crystal & space group & method & result \\
\hline
VSc2BaF13 & C2/c, monoclinic & ML-r²SCAN+rVV10 & density ρ 3.81 g/cm^3 \\
K2HgS2O8 & C2221, orthorhombic & ML-r2SCAN & energy difference between the first and second conduction bands 1.74 eV \\
PtZrGeSb & P4/nmm, tetragonal & ML-r2SCAN & max. plasma freq. 4.50 eV \\
Hf2ZnO5 & Cmc21, orthorhombic & ML-r²SCAN + spin-orbit coupling & hole-band spin splitting 2.61 meV \\
CdSrBaSb2 & Cmc21, orthorhombic & ML-r²SCAN+rVV10 & lattice vibrational free energy at 100 K 8.2 meV atom⁻¹ \\
Pd5HfAs & P4/mmm, tetragonal & ML-r2SCAN & colour parameter L* 80.2 \\
Ir6Ni3In10Hf5 & P-1, triclinic & ML-r2SCAN & elastic tensor component C33 202 GPa \\
SnMn6Mg & Cmcm, orthorhombic & ML-r2SCAN & volume 16.5 Å3/atom \\